Output of a DFT surrogate for possibly hypothetical materials.

[ML-r2SCAN+rVV10] Pd (111) on a wurtzite-type BeO (11−20) substrate (remark: this method failed a lab check): contact angle = 122 degrees
[ML-r2SCAN+rVV10] Ba (110) on a rock salt-type NbN (110) substrate (remark: this method failed a lab check): contact angle = 0 degrees
[ML-r2SCAN+rVV10] Pb (001) on a Fe2P-type Pd2Si (0001) substrate (remark: this method failed a lab check): contact angle = 0 degrees
[ML-r2SCAN+rVV10] Fe (110) on a FeB-type TiB (210) substrate (remark: this method failed a lab check): contact angle = 54 degrees
[ML-r2SCAN+rVV10] Cu3Au (111) on a rock salt-type LiF (001) substrate (remark: this method failed a lab check): contact angle = 140 degrees
[ML-r2SCAN+rVV10] W (110) on a tungsten carbide-type MoC (10−11) substrate (remark: this method failed a lab check): contact angle = 76 degrees
[ML-r2SCAN+rVV10] Hf (0001) on a Si3N4 (10−10) (β-silicon nitride type) substrate (remark: this method failed a lab check): contact angle = 37 degrees
[ML-r2SCAN+rVV10] NiAl (110) on a rhenium trioxide-type ReO3 (110) substrate (remark: this method failed a lab check): contact angle = 111 degrees
[ML-r2SCAN+rVV10] Co(0001) on HfO2(101) (tetragonal zirconia structure) (remark: this method failed a lab check): contact angle = 119 degrees
[ML-r2SCAN+rVV10] Ti (0001) on a Ti-terminated aluminium diboride-type TiB2 (0001) substrate (remark: this method failed a lab check): contact angle = 15 degrees
[ML-r2SCAN+rVV10] Pb (001) on a X2 oxyorthosilicate-type Y2SiO5 (−111) substrate (remark: this method failed a lab check): contact angle = 85 degrees
[ML-r2SCAN+rVV10] Sb (0001) on a spinel-type MgGa2O4 (001) substrate (remark: this method failed a lab check): contact angle = 84 degrees
[ML-r2SCAN+rVV10] Cu3Au(111) on SrF2(111) (fluorite structure) (remark: this method failed a lab check): contact angle = 136 degrees
[ML-r2SCAN+rVV10] Pb (111) on a Sr-terminated orthorhombic perovskite-type SrHfO3 (010) substrate (remark: this method failed a lab check): contact angle = 79 degrees
[ML-r2SCAN+rVV10] Bi(0001) on TiAl-ended Ti3AlN(111) (antiperovskite structure) (remark: this method failed a lab check): contact angle = 0 degrees
[ML-r2SCAN+rVV10] Re (0001) on a pseudobrookite-type Ta3N5 (110) substrate (remark: this method failed a lab check): contact angle = 106 degrees